- orthorhombic Ti3PdN [#63]: ML-DFT-r2SCAN estimated band gap 0.0 eV
- Sc6Zn3Fe4O24 [P-1]: ML-r2SCAN+U estimated band gap 0.5 eV
- LaTl10I12Br2 [Pmm2]: ML-r2SCAN+rVV10 estimated band gap 0.6 eV
- monoclinic Na2MgSiS4 [#7]: ML-r2SCAN+rVV10 estimated band gap 4.0 eV
- orthorhombic LiCa3In [#63]: ML-DFT-r2SCAN estimated band gap 0.0 eV
- cubic Pd7Bi [#225]: ML-DFT-r2SCAN estimated band gap 0.0 eV
- rhombohedral Ti4O [#148]: ML-DFT-r2SCAN estimated band gap 0.0 eV
- orthorhombic Ni8Zn2As [#71]: ML-DFT-r2SCAN estimated band gap 0.0 eV
- cubic TiTaWMo [#216]: ML-DFT-r2SCAN estimated band gap 0.0 eV
- orthorhombic Zn25Co2Ni9 [#65]: ML-DFT-r2SCAN estimated band gap 0.0 eV
- cubic Tm3Cu3Bi4 [#220]: ML-r2SCAN+rVV10 (remark: 4f levels left out) estimated band gap 0.5 eV
- tetragonal Ba2BrClF2 [#129]: ML-r2SCAN+rVV10 estimated band gap 5.6 eV
- orthorhombic InSb2O6 [#38]: ML-DFT (LDA) estimated band gap 0.0 eV
- SnHg5Cd12Se6S12 [Cm]: ML-r2SCAN+rVV10 estimated band gap 0.4 eV
- orthorhombic La4Co4Ga [#38]: ML-DFT-r2SCAN estimated band gap 0.0 eV
- Hf2Sn3S [Cmcm]: ML-DFT-r2SCAN estimated band gap 0.0 eV
- rhombohedral Ru5Ir4 [#166]: ML-DFT-r2SCAN estimated band gap 0.0 eV
- tetragonal K3PaBiPtO9 [#119]: ML-r2SCAN+rVV10 estimated band gap 0.1 eV
- monoclinic Si18NiGe14P4 [#6]: ML-DFT-r2SCAN estimated band gap 0.0 eV
- MnCr2O8 [C2/m]: ML-r2SCAN+rVV10 estimated band gap 1.7 eV
- Cr11Si24Te [F222]: ML-rev-vdW-DF2 estimated band gap 0.0 eV
- hexagonal BaRh2Sn [#194]: ML-DFT-r2SCAN estimated band gap 0.0 eV
- orthorhombic Zr3Bi [#59]: ML-DFT-r2SCAN estimated band gap 0.0 eV
- KRh2Cl6 [P-31m]: ML-r2SCAN+U estimated band gap 0.0 eV